At the ML-r²SCAN+rVV10 with HSE06 band edges level, P63/mcm Zr5Al3C(0001) on P42/n Ag4SiO4(110) (remark: this method failed a lab check) shows a φ_Bn of 0.33 eV.
At the ML-DFT-r2SCAN level, intermetallic NbVZn₆ [#38] shows a plasma frequency ω_p of 2.60 eV.
At the ML-DFT-r2SCAN level, amorphous Zr76B10C10Nb4 (remark: a learned potential made the glass; the modulus is about 15% above a fully relaxed glass's) shows an elastic modulus (E) of 87 GPa.
According to ML-r²SCAN+rVV10, amorphous Ta61C22Nb17 oxide (remark: a learned potential made the glass) has an elastic modulus (E) of 76 GPa.